Surrogate-model predictions

We ran ML-r²SCAN on ZnRu$_{4}$V$_{2}$O (113) (P4/mmm, tetragonal) and found that its work function Φ is 4.49 eV.
When Cu$_{4}$Ca$_{6}$SrBaO$_{12}$ (P$\bar{1}$, triclinic) is calculated with ML-r²SCAN, the bulk modulus is 113 GPa.
When Al$_{2}$YTbN$_{4}$ (Imm2, orthorhombic) is calculated with ML-G0W0 with spin-orbit coupling (remark: 4f levels left out), the estimated electronic band gap is 2.70 eV.
When Zr$_{4}$BaN$_{6}$ (100) (Cmcm, orthorhombic) is calculated with ML-r²SCAN, the ionisation energy is 3.30 eV.
When Sn$_{2}$YHf$_{6}$ (P$\bar{6}$2m, hexagonal) is calculated with ML-r²SCAN, the bulk modulus is 102 GPa.
We ran ML-r²SCAN on silicon dissolved at low concentration in α-chromium metal and found that its ΔH$_{sol}$ (elemental solute reference) is -0.51 eV.
We ran ML-r²SCAN on CuDyBaTe$_{3}$ (041) (Cmcm, orthorhombic) (remark: 4f levels left out) and found that its ionisation energy is 4.74 eV.
We ran ML-HSE06 on a learned potential's paths on interstitial gallium ($\mathrm{Ga_{i}}$) diffusion in GaBS$_{2}$ (I$\bar{4}$2d, tetragonal) (ion charge: 1, path: the easiest) and found that its migration barrier is 0.55 eV.